Approximate values from a learned model for materials that may not exist (not simulated directly):

an ML model of the study of a defect (r2SCAN, against HSE06's band edges) run on Ca5Sn3O11 (calcium tin oxide) (space group P-1), N-for-O substitution (NO) (remark: further charges may be stable) finished: formation energy of the defect with the Fermi level at mid-gap, under growth conditions that favour it = 2.97 eV
ML-r2SCAN+rVV10 with HSE06 band edges run on Sr2SnS4 (space group P21/m), Ho on Sn's site, in the growth that favours it most (remark: further charges may be stable) finished: midgap formation energy = 1.25 eV
ML-r2SCAN with HSE06 band edges run on KLi4NbO5 (potassium lithium niobium oxide) (space group P-1), Sr-for-K substitution (SrK), in the growth regime where the defect forms most readily (remark: further charges may be stable) finished: midgap formation energy = -0.49 eV
an ML model of the study of a defect (r2SCAN+rVV10, against HSE06's band edges, with one trapped carrier's self-interaction removed) run on Cd3 Cs2 S3 Te1 (space group Pna21), In-for-Cd substitution (InCd) (remark: further charges may be stable) finished: formation energy of the defect with the Fermi level at mid-gap, under growth conditions that favour it = -0.07 eV
an ML model of the study of a defect (r2SCAN, against HSE06's band edges) run on Ag6 O8 S1 Si1 (space group I41/amd), Zn interstitial (Zn_i) (remark: further charges may be stable) finished: formation energy of the defect with the Fermi level at mid-gap, under growth conditions that favour it = 3.20 eV
ML-r2SCAN with HSE06 band edges run on Ba2SrWO6 (barium strontium tungsten oxide) (space group C2/m), W on the Sr site (WSr), in the growth regime where the defect forms most readily (remark: further charges may be stable) finished: midgap formation energy = -2.70 eV
ML-r2SCAN with HSE06 band edges run on monoclinic PrSc3(BO3)4, missing Sc atom (VSc), in the growth regime where the defect forms most readily (remark: further charges may be stable) finished: midgap formation energy = 1.56 eV
ML-r2SCAN+rVV10 with HSE06 band edges run on Rb2SnTe4 (rubidium tin telluride) (space group Pnma), missing Te atom (VTe), in the growth regime where the defect forms most readily (remark: further charges may be stable) finished: midgap formation energy = 0.58 eV
an ML model of the study of a defect (r2SCAN+rVV10, against HSE06's band edges) run on Be3N2 (beryllium nitride) (space group P63/mmc), S-for-N substitution (SN) (remark: further charges may be stable) finished: formation energy of the defect with the Fermi level at mid-gap, under growth conditions that favour it = 2.64 eV
an ML model of the study of a defect (r2SCAN, against HSE06's band edges) run on Hf2Ti3GeO12 (space group Pc), interstitial H (remark: further charges may be stable) finished: formation energy of the defect with the Fermi level at mid-gap, under growth conditions that favour it = 0.08 eV
an ML model of the study of a defect (r2SCAN, against HSE06's band edges) run on B1 O4 P1 (space group P3121), Zr interstitial (Zr_i) (remark: further charges may be stable) finished: formation energy of the defect with the Fermi level at mid-gap, under growth conditions that favour it = 6.51 eV
ML-r2SCAN with HSE06 band edges run on Zn2HfO4 (zinc hafnium oxide) (space group C2/m), native Hf interstitial (Hf_i), in the growth regime where the defect forms most readily (remark: further charges may be stable) finished: midgap formation energy = 0.78 eV